All results below come from a machine-learned surrogate that estimates what the named method would give; none is a calculation or measurement. Some random noise has been added.

Estimated r2SCAN+rVV10 predicts the relaxed film-substrate work of separation for the Mo(110)-on-Ti-terminated TiB2(0001) (aluminium diboride type) interface carrying 9.5 atoms of fluorine per square nanometre (remark: this method has passed no lab check, and failed one on pairs that react) to be about 1.0 J/m2.
Note on the In(101)/Ta-terminated TaN(0001) (tungsten carbide structure) stack with 12.0 hydrogen atoms per square nanometre between the layers (remark: not checked against measurements): impurity-modified work of separation with estimated r²SCAN is 1.01 J/m2.
Evaluating the relaxed separation work for an interface holding 7.8 atoms of oxygen per square nanometre between Fe(110) and MgSiN2(100) (β-NaFeO2 type) (remark: this method failed its lab check) with estimated r2SCAN+rVV10 gives 1.1 J/m2.
For In(101) on B-terminated TaB2(0001) (aluminium diboride type) with chromium at a dose of 5.4e14 cm^-2 between them (remark: this method has passed no lab check, and failed one on pairs that react), the relaxed work of adhesion at the estimated r2SCAN+rVV10 level of theory is 2.9 J/m2.
Estimated r²SCAN predicts the relaxed interfacial work of separation for Pb(001) on Ta-terminated TaB2(0001) (aluminium diboride type) with 4.0 chromium atoms per square nanometre where the two meet (remark: not checked against measurements) to be about 2.2 J/m2.
We consider the Ni(111)/AlN(10-10) (wurtzite type) interface after the addition of 7.3 atoms of aluminum per square nanometre (remark: not checked against measurements), for which the estimated r²SCAN interfacial work of separation is about 2.3 J/m2.
Method: estimated r2SCAN+rVV10; property: work of separation after relaxation; structure: an overlayer of Ni(001) on TiO2(110) (rutile structure) with carbon at an areal density of 3.9 nm^-2 at the buried interface (remark: this method failed a lab check: a work of adhesion's change between two substrates); value: about 1.3 J/m2.
